* monoclinic GaBiBa2O6 in P21/c, No. 14: ML-r2SCAN predicted direct-gap volume deformation potential aV -6.2 eV